Estimated by a model fitted to DFT

{"compound": "SiC", "space_group": "P63mc", "system": "Lu on the Si site paired with a Si vacancy with charge -1, 4H", "method": "ML-r2SCAN", "hopping barrier for long-range diffusion [eV]": 4.51}
{"compound": "polar orthorhombic HfO2", "system": "complex of B on the Hf site and a Sn atom occupying a Hf site", "method": "surrogate HSE06", "binding energy (positive if they attract) (B_Hf(0) + Sn_Hf(0) → B_Hf–Sn_Hf(0)) [eV]": 0.31}
{"compound": "α-quartz SiO2", "system": "1NN complex of the Te_O substitutional defect with one Li atom in place of a host Si atom", "method": "estimated HSE06", "remark": "shallow levels aren't counted", "E(+3/+2) − E_VBM [eV]": 1.12}